Machine-learning estimates, not calculations

At the ML-predicted HSE06 level, Sr on the La site paired with a Cr atom at an interstitial site in hexagonal La2O3 shows a fixed-charge binding energy (q = -3) of -0.01 eV.
At the ML-predicted HSE06 level, the Ag_Si-Al_Si complex in diamond cubic Si shows a binding energy with the Fermi level at the conduction band's bottom of 0.37 eV.
At the estimated HSE06 level, a nearest-neighbor pair of interstitial carbon and oxygen replacing a nitrogen atom in hexagonal GaN shows an energy released by the reaction O_N(+1) + C_i(0) → O_N–C_i(+1) of 0.35 eV.
According to estimated HSE06, substitutional Re on the Si site with a single O atom replacing N as its nearest neighbour in β-Si3N4 [P63/m] (remark: shallow levels aren't counted) has a -1/-2 thermodynamic level below the CBM of 1.38 eV.
At the surrogate r2SCAN level, Sn_i in the 0 charge state in 3C-SiC shows a migration barrier of 2.12 eV.
At the ML-estimated HSE06 level, Ba on Hf's site next to interstitial Na in monoclinic HfO2 shows an energy released by the reaction Ba_Hf(0) + Na_i(+1) → Ba_Hf–Na_i(+1) of 0.37 eV.
At the estimated HSE06 level, sodium at a silicon site next to phosphorus on the oxygen site in α-quartz SiO2 shows a binding energy (positive if they attract) (Na_Si(0) + P_O(+1) → Na_Si–P_O(+1)) of 7.17 eV.
According to ML-estimated HSE06, the Al_Zr substitutional defect as a nearest neighbour of the Fe_Zr substitutional defect in monoclinic ZrO2 [P21/c] has a E_B (neutral) of 0.59 eV.
According to ML-predicted HSE06, Sc occupying one Mg site adjacent to interstitial Co in rock-salt MgO (remark: shallow levels aren't counted) has a transition level above valence band (0/-1) of 6.5 eV.
According to ML-HSE06, interstitial Be next to interstitial C in θ-Al2O3 has a charge-conserving binding energy for Be_i(0) + C_i(-2) → Be_i–C_i(-2) of 1.22 eV.
At the surrogate HSE06 level, the Be_Ga-Nb_Ga complex in cubic GaAs shows a neutral-state association energy of 1.03 eV.
According to estimated HSE06, an extra, interstitial Na atom beside S in place of one O atom in Hf0.5Zr0.5O2 in hafnia's polar orthorhombic form, with Hf and Zr in alternate (001) planes (remark: shallow levels aren't counted) has a transition level above valence band (+1/-1) of 5.16 eV.
According to estimated HSE06, the As-on-N substitution and a single Fe atom replacing Al on neighbouring sites in wurtzite AlN has a binding energy of the 0 complex of 0.54 eV.
At the surrogate HSE06 level, N substituting for O paired with As substituting for Ga at nearest-neighbour distance in β-Ga2O3 [C2/m] (remark: shallow levels aren't counted) shows a E(+2/+1) − E_VBM of 0.9 eV.
According to surrogate HSE06, the La_Al–V_Al complex in charge state -3 in AlAs [F-43m] (zinc-blende) has a kinetic barrier to long-range diffusion of 2.42 eV.